Estimated by a model fitted to DFT

At the ML-predicted r2SCAN+rVV10 level, hexagonal ZrB2(11-20) deposited on cubic LuRh2(110) shows an ideal work of separation (W_sep) of 4.64 J m-2.
At the ML-predicted r2SCAN+rVV10 level, cubic HfW2(100) deposited on anti-ThCr2Si2-type Gd2BiO2(001) shows an ideal work of separation (W_sep) of 3.61 J m-2.
At the ML-predicted r2SCAN+rVV10 level, Pm-3n Nb3Ge(111) on I4/mmm TiGa3(112) shows an ideal work of separation (W_sep) of 3.26 J m-2.
According to ML-predicted r2SCAN+rVV10, H-phase Ti2AlN(0001) deposited on SnSe(100) (Pnma) (remark: this method failed a lab check: work of separation) has an ideal work of separation (W_sep) of 2.78 J m-2.